Machine-learning estimates, not calculations

zinc-blende GaAs (space group F-43m), Re on Ga's site next to Zn on Ga's site by estimated hybrid DFT (HSE06) -> Eb (> 0 is attractive) for neutral pair from neutral constituents 0.98 eV